Neural-network predictions (not calculations):

With ML-HSE06 + SOC, we obtain for an AlGaN (Al content 18.75%)/MgZnO (Mg content 31.25%) heterostructure on ZnO(0001) (remark: this method failed a lab check) a hole barrier from the first layer into the second of 0.2 eV. With ML-HSE06 + SOC, we obtain for an In0.6875Ga0.3125As0.25P0.75/GaAsSb (Sb content 25%) heterostructure on InP(001) (remark: this method failed a lab check) a hole barrier from the first layer into the second of -0.5 eV. With ML-HSE06 + SOC, we obtain for In0.25Al0.75N/In0.0625Ga0.9375N on Al0.0625Ga0.9375N(0001) (remark: this method failed a lab check) a hole barrier from the first layer into the second of -0.2 eV. With ML-HSE06 + SOC, we obtain for a HgCdS (Hg content 6.25%)/InAlAs (In content 43.75%) heterostructure on GaAs(001) (remark: this method failed a lab check) a hole barrier from the first layer into the second of -1.2 eV. Calculations on an InGaAs (In content 37.5%)/InAlP (In content 75%) heterostructure on InP(001) with ML-HSE06 + SOC (remark: this method failed a lab check) yield a hole barrier from the first layer into the second of 0.5 eV. Calculations on an AlN/In0.125Al0.75Ga0.125N heterostructure on AlN(0001) with ML-HSE06 + SOC (remark: this method failed a lab check) yield a hole barrier from the first layer into the second of -0.4 eV. Calculations on an In0.1875Ga0.8125As0.0625Sb0.9375/CdSTe (Te content 25%) heterostructure on GaSb(001) with ML-HSE06 + SOC (remark: this method failed a lab check) yield a hole barrier from the first layer into the second of 1.3 eV. With ML-HSE06 + SOC, we obtain for an AlGaSb (Al content 37.5%)/InAlAs (In content 75%) heterostructure on AlAs0.25Sb0.75(001) (remark: this method failed a lab check) a hole barrier from the first layer into the second of 0.6 eV. Calculations on In0.125Al0.25Ga0.625P0.125Sb0.875/In0.6875Al0.125Ga0.1875As on GaP0.625Sb0.375(001) with ML-HSE06 + SOC (remark: this method failed a lab check) yield a hole barrier from the first layer into the second of 0.8 eV. With ML-HSE06 + SOC, we obtain for In0.625Al0.0625Ga0.3125P/Hg0.5Zn0.5S0.625Se0.375 on In0.125Al0.875As(001) (remark: this method failed a lab check) a hole barrier from the first layer into the second of 0.3 eV. With ML-HSE06 + SOC, we obtain for an InGaAs (In content 62.5%)/In0.25Ga0.75As0.875Sb0.125 heterostructure on InP(001) (remark: this method failed a lab check) a hole barrier from the first layer into the second of -0.1 eV. With ML-HSE06 + SOC, we obtain for an AlAs/SiGe (Ge content 43.75%) heterostructure on Sn(110) (remark: this method failed a lab check) a hole barrier from the first layer into the second of -0.8 eV.